ML estimates for possibly hypothetical materials (not first-principles results).

With ML-r2SCAN, we obtain for Eu4Ni3Pt4Au (C2/m) a logarithmic volume derivative of the magnetic moment of 0.15.
Calculations on orthorhombic Sc₃MoGa₄ (Immm, No. 71) with ML-r2SCAN yield a logarithmic volume derivative of the magnetic moment of 2.27.
Calculations on monoclinic Ag₂NiGaF₈ (P2/m, No. 10) with ML-r2SCAN+U yield a logarithmic volume derivative of the magnetic moment of 0.05.
Calculations on orthorhombic BaMnAl₂ (Cmcm, No. 63) with ML-r2SCAN yield a logarithmic volume derivative of the magnetic moment of 0.40.
Calculations on hexagonal Al₃Ni (P6₃/mmc, No. 194) with ML-r2SCAN yield a logarithmic volume derivative of the magnetic moment of 1.88.
With ML-r2SCAN, we obtain for hexagonal Hf₂Fe₃Al (P6₃/mmc, No. 194) a logarithmic volume derivative of the magnetic moment of 1.54.
Calculations on rhombohedral Sc₃Co₈Al (R3m, No. 160) with ML-r2SCAN yield a logarithmic volume derivative of the magnetic moment of 1.27.
With ML-r2SCAN, we obtain for orthorhombic TiMn₆Al₅ (Immm, No. 71) a logarithmic volume derivative of the magnetic moment of 1.01.
Calculations on orthorhombic CaCo₂O₂(PO₄)₂ (Fddd, No. 70) with ML-r2SCAN+U yield a logarithmic volume derivative of the magnetic moment of 0.56.
With ML-r2SCAN, we obtain for monoclinic Zr₂InFeCu₁₅Sn₃ (C2/m, No. 12) a logarithmic volume derivative of the magnetic moment of 0.78.
Calculations on Mg10Co15Te3O2 (P3221) with ML-r2SCAN yield a logarithmic volume derivative of the magnetic moment of 0.62.
With ML-r2SCAN, we obtain for cubic ZnFeCr₄Te₄S₄ (F4̄3m, No. 216) a logarithmic volume derivative of the magnetic moment of 0.46.
Calculations on rhombohedral Zr₂Ru₃Ni (R3̄m, No. 166) with ML-r2SCAN yield a logarithmic volume derivative of the magnetic moment of 7.00.
Calculations on monoclinic Ba₁₂Ca₃Zr₃Fe₁₃ (P2₁/m, No. 11) with ML-r2SCAN yield a logarithmic volume derivative of the magnetic moment of 0.36.
With ML-r2SCAN, we obtain for V2CrNi2PdAl2 (P-4m2) a logarithmic volume derivative of the magnetic moment of 3.32.
Calculations on tetragonal AuCr₃Co₄ (I4/mmm, No. 139) with ML-r2SCAN yield a logarithmic volume derivative of the magnetic moment of 1.46.
Calculations on hexagonal Re₃C₂ (P6₃/mmc, No. 194) with ML-r2SCAN yield a logarithmic volume derivative of the magnetic moment of 4.58.
With ML-r2SCAN+rVV10, we obtain for triclinic CuSe₂O₆F₂ (P1̄, No. 2) a logarithmic volume derivative of the magnetic moment of -0.01.
With ML-r2SCAN, we obtain for cubic Y₄Ir₆O₁₉ (I23, No. 197) a logarithmic volume derivative of the magnetic moment of 0.41.
With ML-r2SCAN, we obtain for cubic NbNi₄Cu (F4̄3m, No. 216) a logarithmic volume derivative of the magnetic moment of 4.58.
With ML-r2SCAN, we obtain for orthorhombic NiPt₂W (Cmmm, No. 65) a logarithmic volume derivative of the magnetic moment of 6.36.
Calculations on monoclinic V₂Cr₃Ni₁₈Pd₁₃ (P2/m, No. 10) with ML-r2SCAN yield a logarithmic volume derivative of the magnetic moment of 1.55.
With ML-r2SCAN, we obtain for orthorhombic Si₃Co₂ (Cmme, No. 67) a logarithmic volume derivative of the magnetic moment of 4.53.
Calculations on Fe16SnSi15O48 (C2) with ML-r2SCAN+U yield a logarithmic volume derivative of the magnetic moment of 0.04.